Cu(110)/single-layer GeS contact / ML-r2SCAN+rVV10 with HSE06 band edges (remark: this method failed a lab check) / E_c − E_F at the interface 0.91 eV
LiInGa4 (C2/m, no. 12) / ML-DFT (r2SCAN) / unscreened plasma frequency 6.55 eV
a-Y0.67Si0.19Sc0.1Zr0.04O1.615 / ML-r2SCAN with HSE06's shift (remark: a learned potential made the glass; this method failed a lab check) / predicted E_g (Tauc) 5.61 eV
GaSi2(001) surface (C2/c, no. 15) / ML-DFT (r2SCAN) / surface energy σ 0.94 J/m2
Ta3Ge2 (P4/mbm) / ML-DFT (r2SCAN) / α_V/3 at room temperature 7.9 ×10⁻⁶ K⁻¹
Ta5GeAl2 (I4/mcm, no. 140), neutral missing Al atom, Al-rich / ML-DFT (r2SCAN) / formation energy E_f 3.34 eV
CaCu3Al2Ta2O12 (Fmm2, no. 42) / ML-DFT (r2SCAN) / incompressibility 212 GPa
InGaAs2(001) covered by GdSi2 / ML-r2SCAN with HSE06 band edges (remark: this method failed a lab check; 4f levels left out) / E_c − E_F at the interface -0.23 eV
Sm3Cu3Sb4(010) surface (P21212, no. 18), from the bulk band edges / ML-r2SCAN+rVV10 (remark: 4f levels left out) / valence band maximum below the vacuum level 4.20 eV
Zr4MoB7 (P-6m2, no. 187) / ML-DFT (PBEsol) / intrinsic resistivity at 300 K 13.2 uOhm cm
F-43m BeSe(100) on R-3m BaNiF6(10-10) / ML-r2SCAN+rVV10 with HSE06 band edges / valence-band offset (BeSe minus BaNiF6) 3.19 eV
TaNi4Si (C2/m) / ML-DFT (r2SCAN) / unscreened plasma frequency 3.77 eV
Ba3SrSi2 (Ibam) / ML-DFT (r2SCAN) (remark: without LO-TO splitting) / highest phonon wavenumber at q = 0 (without LO–TO splitting) 214 cm^-1
Zr0.7Ho0.3O1.7 gate dielectric on 4H-SiC / ML-r2SCAN with hybrid band edges (remark: a learned potential made the glass; this method failed a lab check; 4f levels left out) / electron injection barrier 0.23 eV
TiCoCuIn (F-43m, no. 216) / ML-DFT (r2SCAN) / unscreened plasma frequency 2.62 eV
a-Ti0.63B0.37OxNy (N/(N+O) = 0.39) / ML-r2SCAN+rVV10 (remark: a learned potential made the glass) / formation energy relative to the pure elements -2.27 eV atom⁻¹
Ti3IrO8 (C222), (101) surface / ML-r2SCAN+U / valence band maximum below the vacuum level 6.12 eV
Li2CeP2(0001)/Li3P(10-10) interface / ML-r2SCAN+rVV10 with HSE06 band edges / valence-band offset (Li2CeP2 minus Li3P) -0.32 eV
InTeSe2 (P42212, no. 94) / ML-r2SCAN+rVV10 / hole mass 1.53 m₀
Ta2O5(100)/GeSb2Te4(0001) interface / ML-r2SCAN+rVV10 with HSE06 band edges / valence-band offset (Ta2O5 minus GeSb2Te4) -3.93 eV
Al0.5625Ga0.4375As0.625P0.0625Sb0.3125/Hg0.125Mg0.875S0.125Se0.875 heterostructure on Hg0.4375Cd0.5625S(110) / ML-HSE06 + SOC (remark: this method failed a lab check) / valence-band offset (Al0.5625Ga0.4375As0.625P0.0625Sb0.3125 minus Hg0.125Mg0.875S0.125Se0.875) 1.72 eV
6H-SiC(0001) covered by Ta3Sn / ML-r2SCAN with HSE06 band edges (remark: this method failed a lab check) / E_c − E_F at the interface 0.61 eV
Zn2CoTeP5 (P3) / ML-r2SCAN, without spin-orbit coupling / electron effective mass 0.72 m₀
SrCuSbOSe2 (P21/m, no. 11), N dopant on an O site / ML-r2SCAN with HSE06 band edges (remark: further charges may be stable) / (0/-) level relative to the valence band maximum 0.03 eV